Learned estimates of DFT results for known or invented materials (not calculations):

ML-r2SCAN meta-GGA run on Cu2Bi2O5 [P2_1/c, #14], copper–bismuth anti-site defect pair, charge: 0 finished: formation energy of a close antisite pair = 1.88 eV
ML-DD-RSH-CAM run on K2LiSb3O9 [P-3, #147], Vac_Sb (remark: further charges may be stable) finished: donor level (+/0) above E_v = 3.14 eV